Estimated by a model fitted to DFT

[ML-estimated r²SCAN+rVV10] cubic Cu₂O(111)/trigonal Nd₂O₂S(0001): work of separation = 1.31 J/m²
[ML-estimated r²SCAN+rVV10] Fm-3m LiF(100) on C2/m PaOBr3(10-1): work of separation = 0.15 J/m²
[ML-estimated r²SCAN+rVV10] trigonal PtS₂(0001)/cubic Na₃OCl(110): work of separation = 0.46 J/m²
[ML-estimated r²SCAN+rVV10] cubic Ag(100)/rhombohedral Sb₂Te₂Se(0001) (remark: this method failed a lab check: work of separation): work of separation = 0.77 J/m²
[ML-estimated r²SCAN+rVV10] hexagonal YGa₂(101̄1)/cubic VTc(110): work of separation = 3.36 J/m²
[ML-estimated r²SCAN+rVV10] hexagonal Hf(101̄1)/hexagonal Ti₂AlN(0001): work of separation = 4.17 J/m²
[ML-estimated r²SCAN+rVV10] tetragonal Mo₅Si₃(100)/cubic Mg₂Sn(110) (remark: this method failed a lab check: work of separation): work of separation = 2.24 J/m²
[ML-estimated r²SCAN+rVV10] tetragonal W₅Si₃(101)/tetragonal W₂B(211): work of separation = 5.16 J/m²
[ML-estimated r²SCAN+rVV10] Fd-3m LaRh2(100) on Fd-3m YIr2(110): work of separation = 3.58 J/m²
[ML-estimated r²SCAN+rVV10] Fm-3m NiSi2(111) on P63/mcm Sc5Ge3(0001): work of separation = 2.53 J/m²
[ML-estimated r²SCAN+rVV10] trigonal Er₂O₂Se(0001)/cubic SrTiO₃(100): work of separation = 1.41 J/m²
[ML-estimated r²SCAN+rVV10] cubic TbZn(100)/cubic HfC(100): work of separation = 2.49 J/m²
[ML-estimated r²SCAN+rVV10] tetragonal Hf₃Ge₂(110)/TiO₂(101) (I4₁/amd) (remark: this method failed a lab check: work of separation): work of separation = 2.46 J/m²
[ML-estimated r²SCAN+rVV10] cubic V₃Sb(100)/cubic ThN(100): work of separation = 2.52 J/m²
[ML-estimated r²SCAN+rVV10] hexagonal Ti(0001)/cubic FeNi₃(100): work of separation = 6.09 J/m²
[ML-estimated r²SCAN+rVV10] tetragonal Gd₂BiO₂(101)/hexagonal NbSi₂(101̄1): work of separation = 1.79 J/m²
[ML-estimated r²SCAN+rVV10] W(110) (Im3̄m)/orthorhombic W₂C(010): work of separation = 5.7 J/m²
[ML-estimated r²SCAN+rVV10] rhombohedral PdCoO₂(0001)/orthorhombic PtSi(100): work of separation = 4.63 J/m²
[ML-estimated r²SCAN+rVV10] Si₂N₂O(010) (sinoite structure) with a Mo(110) overlayer (remark: this method failed its lab check): work of separation = 2.68 J/m²
[ML-estimated r²SCAN+rVV10] cubic Co(100)/rhombohedral NaErS₂(101̄4) (remark: this method failed a lab check: work of separation): work of separation = 1.51 J/m²
[ML-estimated r²SCAN+rVV10] ZnWO₄(010) (wolframite structure) with a Ce(001) overlayer (remark: this method failed a lab check: a work of adhesion's change between two substrates): work of separation = 2.37 J/m²
[ML-estimated r²SCAN+rVV10] orthorhombic FeP₂(101)/cubic ZnS(110): work of separation = 0.87 J/m²
[ML-estimated r²SCAN+rVV10] hexagonal PtSb(101̄0)/cubic Th(111): work of separation = 2.55 J/m²
[ML-estimated r²SCAN+rVV10] I4/mmm HfH2(101) on P4/nmm BiOF(001) (remark: this method failed a lab check: work of separation): work of separation = 0.92 J/m²